Hf2TaNiRh2Al3 (No. 38) by ML-r²SCAN → unscreened plasma energy of free electrons 3.02 eV
Ca2In5Ga (No. 63) by ML-r²SCAN → unscreened plasma energy of free electrons 3.94 eV